AsSe2S [P1], (101) surface, from the bulk band edges / ML-HSE06 hybrid DFT / ionization potential 5.85 eV
In2O3 [Pbcn], (001) surface, from the bulk band edges / ML-r2SCAN meta-GGA / ionization potential 7.08 eV
rhombohedral RhAgO2 (0001) [No. 166], from the bulk band edges / ML-HSE06 hybrid DFT / ionization potential 5.36 eV
trigonal VPdLaO6 (10-10) [No. 163], from the bulk band edges / ML-HSE06 hybrid DFT / ionization potential 7.38 eV
orthorhombic CdSr2Sb2 (100) [No. 36], from the bulk band edges / ML-HSE06 hybrid DFT / ionization potential 3.97 eV
LaGdTi2O7 [P21], (100) surface, from the bulk band edges / ML-HSE06 hybrid DFT / ionization potential 6.88 eV
monoclinic Sb2O5 (310) [No. 5], from the bulk band edges / ML-HSE06 hybrid DFT / ionization potential 9.03 eV
rhombohedral VBS3 (0001) [No. 167], from the bulk band edges / ML-HSE06 hybrid DFT / ionization potential 6.57 eV
TiTaF7 [P21], (001) surface, from the bulk band edges / ML-r2SCAN+U / ionization potential 5.56 eV
orthorhombic BeZn2Te3 (110) [No. 44], from the bulk band edges / ML-HSE06 hybrid DFT / ionization potential 5.58 eV
Ba5Sb3F [Pc], (010) surface, from the bulk band edges / ML-HSE06 hybrid DFT / ionization potential 2.88 eV
MgNiSnO4 [Imma], (101) surface, from the bulk band edges / ML-r2SCAN+U / ionization potential 4.32 eV